Surrogate-model predictions

| compound | space group | system | theory | remark | result |
|---|---|---|---|---|---|
| α-quartz SiO2 | - | Zr substituting for Si in the first coordination shell of Zn substituting for Si | ML-predicted HSE06 | - | binding energy (positive if they attract) (Zn_Si(0) + Zr_Si(0) → Zn_Si–Zr_Si(0)) 1.02 eV |
| CaF2 | Fm-3m | N atom occupying a F site beside Mg on the Ca site | ML-HSE06 | shallow levels aren't counted | charge transition level (+2/+1) below the conduction band minimum 7.08 eV |
| fluorite CeO2 | - | complex of an Ag_Ce substitution and germanium replacing a cerium atom | ML-HSE06 | - | fixed-charge binding energy (q = -1) 0.65 eV |
| bixbyite Y2O3 | - | Zn on Y's site next to interstitial Y | ML-predicted HSE06 | - | neutral-state association energy 6.87 eV |
| HfO2 | P21/c | N(i) carrying total charge -1, monoclinic | ML-estimated r2SCAN | - | migration barrier 1.91 eV |
| zinc-blende CdTe | - | nearest-neighbour configuration of the Ti-on-Cd substitution and Si on the Te sublattice | ML-predicted HSE06 | shallow levels aren't counted | transition level above valence band (0/-1) 1.45 eV |
| alpha-Al2O3 | R-3c | nearest-neighbor pair of a Re atom occupying an Al site and substitutional In on the Al sublattice | surrogate HSE06 | - | binding energy (positive if they attract) (In_Al(0) + Re_Al(-1) → In_Al–Re_Al(-1)) 0.3 eV |
| wurtzite GaN | - | Br-on-N substitution with W at a site normally held by Ga as its nearest neighbour | ML-HSE06 | - | stabilization energy of the pair in Br_N(+2) + W_Ga(+2) → Br_N–W_Ga(+4) -1.65 eV |
| ZB InP | - | complex of substitutional Ag on the In sublattice and N replacing a P atom | ML-HSE06 | - | energy gain upon Ag_In(0) + N_P(0) → Ag_In–N_P(0) 0.23 eV |
| beta-Si3N4 | P63/m | 1NN complex of S substituting for N with the Ti-on-Si substitution | ML-predicted HSE06 | - | binding energy (positive if they attract) (S_N(-1) + Ti_Si(-2) → S_N–Ti_Si(-3)) 0.1 eV |
| 2H-WSe2 | - | nearest-neighbor pair of a Te_Se substitution and a Cl_Se substitution | ML-estimated HSE06 | shallow levels aren't counted | transition level above valence band (+1/0) 1.29 eV |
| MgO | Fm-3m | 0 state of Ti(i), rock-salt | ML-r2SCAN | - | migration energy 0.72 eV |
| wurtzite AlN | - | substitutional carbon on the nitrogen sublattice paired with a nitrogen interstitial | estimated HSE06 | shallow levels aren't counted | +1/0 ionization level above the VBM 1.75 eV |
| ZrO2 | P42/nmc | migration of interstitial carbon, tetragonal, charge +2 | ML-estimated HSE06 | - | hopping barrier for long-range diffusion 1.32 eV |
| ZrSiO4 | I41/amd | Sb migration by the interstitial mechanism, zircon-type, charge +5 | surrogate HSE06 | - | kinetic barrier to long-range diffusion 1.88 eV |
| bixbyite In2O3 | - | nearest-neighbour configuration of Al substituting for In and the Ni_i defect | surrogate HSE06 | shallow levels aren't counted | position of the +1/0 level above the VBM 2.49 eV |